# Estimates from a network trained on simulations for real and hypothetical materials

Cu$_2$Ge (Pnma, no. 62), (Ge_Cu + Cu_Ge) defect complex, charge: 0 by ML-DFT (r2SCAN) → defect formation energy E$_{form}$ of a closely spaced antisite pair 1.10 eV
Cu$_2$Ti$_2$Sr$_3$ (I4$_1$/acd, no. 142), (Ti_Cu + Cu_Ti) defect complex, charge: 0 by ML-DFT (r2SCAN) → defect formation energy E$_{form}$ of a closely spaced antisite pair 1.23 eV
Au$_2$AgCa (Cmcm, no. 63), (Ag_Au + Au_Ag) defect complex, charge: 0 by ML-DFT (r2SCAN) → defect formation energy E$_{form}$ of a closely spaced antisite pair 0.06 eV
FeSn4S8 (C2/m), Fe and Sn on each other's sites, charge: 0 by ML-DFT (r2SCAN) → defect formation energy E$_{form}$ of a closely spaced antisite pair 0.54 eV
VZn15 (P-6m2), Zn and V on each other's sites, charge: 0 by ML-DFT (r2SCAN) → defect formation energy E$_{form}$ of a closely spaced antisite pair 0.74 eV
Pr3TaO7 (P-1), Pr and Ta on each other's sites, charge: 0 by ML-DFT (r2SCAN) → defect formation energy E$_{form}$ of a closely spaced antisite pair 2.00 eV
Pd$_3$Si$_4$ (Pnma, no. 62), (Pd_Si + Si_Pd) defect complex, charge: 0 by ML-DFT (r2SCAN) → defect formation energy E$_{form}$ of a closely spaced antisite pair 1.23 eV
MgCu$_2$Sc$_3$ (P4/mmm, no. 123), (Mg_Cu + Cu_Mg) defect complex, charge: 0 by ML-DFT (r2SCAN) → defect formation energy E$_{form}$ of a closely spaced antisite pair 0.44 eV
AlAuEu (Pnma, no. 62), (Au_Al + Al_Au) defect complex, charge: 0 by ML-DFT (r2SCAN) → defect formation energy E$_{form}$ of a closely spaced antisite pair 0.58 eV
FeBaN$_2$ (Cmce, no. 64), (Fe_Ba + Ba_Fe) defect complex, charge: 0 by ML-DFT (r2SCAN) → defect formation energy E$_{form}$ of a closely spaced antisite pair 5.61 eV
PrFe4 (I4/mmm), Fe and Pr on each other's sites, charge: 0 by ML-DFT (r2SCAN) → defect formation energy E$_{form}$ of a closely spaced antisite pair 3.88 eV
Ni5Mg3 (C2/c), Mg and Ni on each other's sites, charge: 0 by ML-DFT (r2SCAN) → defect formation energy E$_{form}$ of a closely spaced antisite pair 0.68 eV
V3S8 (R-3), V and S on each other's sites, charge: 0 by ML-DFT (r2SCAN) → defect formation energy E$_{form}$ of a closely spaced antisite pair 3.29 eV
C$_{14}$H$_{28}$Si$_3$N$_6$O$_{20}$P$_4$ (P$\bar{1}$, no. 2), (N_O + O_N) defect complex, charge: 0 by ML-r²SCAN+rVV10 → defect formation energy E$_{form}$ of a closely spaced antisite pair 0.35 eV
Co$_2$SnPb (R3m, no. 160), (Pb_Sn + Sn_Pb) defect complex, charge: 0 by ML-r²SCAN+rVV10 → defect formation energy E$_{form}$ of a closely spaced antisite pair 0.15 eV
Sr$_4$GeSiB$_4$O$_{14}$ (P1, no. 1), (Sr_Si + Si_Sr) defect complex, charge: 0 by ML-DFT (r2SCAN) → defect formation energy E$_{form}$ of a closely spaced antisite pair 5.31 eV
GaNaSi$_3$O$_8$ feldspar, (Ga_Si + Si_Ga) defect complex, charge: 0 by ML-DFT (r2SCAN) → defect formation energy E$_{form}$ of a closely spaced antisite pair 1.10 eV
La4Rh3Ge (Pmm2), Rh and Ge on each other's sites, charge: 0 by ML-DFT (r2SCAN) → defect formation energy E$_{form}$ of a closely spaced antisite pair 0.47 eV
Pt$_3$Sr$_2$O$_8$ (R$\bar{3}$m, no. 166), (Pt_Sr + Sr_Pt) defect complex, charge: 0 by ML-DFT (r2SCAN) → defect formation energy E$_{form}$ of a closely spaced antisite pair 4.47 eV
ScLaSe$_2$S (Pnma, no. 62), (S_Sc + Sc_S) defect complex, charge: 0 by ML-r²SCAN+rVV10 → defect formation energy E$_{form}$ of a closely spaced antisite pair 5.59 eV
Ti$_3$HfN$_4$ (Pm$\bar{3}$m, no. 221), (Hf_Ti + Ti_Hf) defect complex, charge: 0 by ML-DFT (r2SCAN) → defect formation energy E$_{form}$ of a closely spaced antisite pair -0.23 eV
PtCu (P4/mmm, no. 123), (Cu_Pt + Pt_Cu) defect complex, charge: 0 by ML-DFT (r2SCAN) → defect formation energy E$_{form}$ of a closely spaced antisite pair 0.46 eV
NbNaO$_3$ (R3c, no. 161), (Na_Nb + Nb_Na) defect complex, charge: 0 by ML-DFT (r2SCAN) → defect formation energy E$_{form}$ of a closely spaced antisite pair 2.78 eV
Nb$_3$BaS$_6$ (P$\bar{6}$2m, no. 189), (Nb_S + S_Nb) defect complex, charge: 0 by ML-DFT (r2SCAN) → defect formation energy E$_{form}$ of a closely spaced antisite pair 7.28 eV